Estimates for ideal, clean interfaces

| crystal | functional | remark | interfacial work of separation [J m-2] |
|---|---|---|---|
| P4/nmm ThOTe(001) on C2/m Al2O3(100) | surrogate r²SCAN+rVV10 | - | 0.33 |
| P-3m1 Ag2F(01-11) on R-3 Ba2BiSbO6(01-12) | surrogate r²SCAN+rVV10 | this method failed a lab check: work of separation | 0.96 |